Surrogate-model predictions

m-HfO₂, Feᵢ-Re_Hf by ML-hybrid DFT (HSE06) (remark: shallow levels aren't counted) -> (−1/−2) level relative to the valence band maximum 4.97 eV
4H-SiC, vanadium dopant on a silicon site next to a titanium dopant on a silicon site by surrogate hybrid DFT (HSE06) (remark: shallow levels aren't counted) -> (+1/0) level relative to the valence band maximum 1.06 eV
HfZrO4 [Pc], As on Hf's site next to C on O's site, an ordered alloy by ML-hybrid DFT (HSE06) (remark: shallow levels aren't counted) -> (−3/−5) level relative to the valence band maximum 5.18 eV